These calculated values have been blurred a little, so none is exact

Task: estimate the approximate HSE06 result for S on Si's site next to Te on Si's site in silicon.
Answer: E(+1/0) − E_VBM 1.65 eV

Task: estimate the approximate HSE06 result for the first-neighbour pair formed by one H atom in an interstitial position and Al at a site normally held by Si in orthorhombic Si2N2O.
Answer: transition level above valence band (+1/0) -0.37 eV

Task: estimate the approximate HSE06 result for C on the N site next to a Hf_Al substitution in 2H-AlN.
Answer: location of ε(+3/+1) above the valence band edge 0.19 eV

Q: What does approximate HSE06 give for the P-on-S substitution as a nearest neighbour of F occupying one S site in 2H-MoS2?
A: The transition level above valence band (0/-1) is 0.76 eV.